Machine-learning estimates, not calculations

ML-predicted HSE06 run on alpha-quartz SiO2 (space group P3221), Ag_Si-S_O complex (remark: shallow levels aren't counted) finished: +1/-1 level relative to the VBM = 2.41 eV
ML-estimated HSE06 run on monoclinic ZrO2, Ta on Zr's site next to interstitial C (remark: shallow levels aren't counted) finished: -2/-3 ionization level above the VBM = 5.18 eV